Estimates from a network trained on simulations for known or invented materials (not calculations)

When CrPTe₂O₈ (Fmm2) is calculated with ML-r2SCAN+U, the energy of formation is -1.7 eV/atom.
When the (10-12) facet of hafnium mercury boride (Hf₃Hg₂B₄) (P-3m1) is calculated with ML-DFT (r2SCAN), the adsorption energy of S by r2SCAN is -3.0 eV.
When amorphous NiCoSi alloy (atomic ratio Ni:Co:Si = 85:7:8) is calculated with ML-DFT (r2SCAN) (remark: a learned potential made the glass), the density is 8.6 g/cm³.
We ran ML-DFT (r2SCAN) on Pt₃In/N-terminated diamond(110) and found that its interface energy is 5.1 J/m².